Estimates, from a fitted model

ML-estimated highest phonon frequency [meV]
Si0.77Ge0.23: 62.2
Sm7CoF12: 52.7
MgTi2Ni2As2F24: 98.2
FeIn2Te4: 24.9
Rb2KYCl6: 35.7
Sr(KO)2: 39.2
Ag13SbO6: 60.0
CaMg(SO4)2: 151
Ge0.24In0.2Pb0.4Sn0.16Te: 16.7
SrLiSb2F9: 70.5
Tl2W3O12: 123
AuSbTe0.92Se0.08: 20.9
CaRh0.09Ir0.91O3 (Cmcm): 85.1
SiTe3Mo: 66.3
CuAgN2O8: 188